| crystal | space group | system | functional | workfunction [eV] |
|---|---|---|---|---|
| CsZnBi2 | I4/mmm | (102) surface | ML-DFT (r2SCAN) | 3.21 |
| Sc4ZrCo | P4/mmm | (102) surface | ML-DFT (r2SCAN) | 3.50 |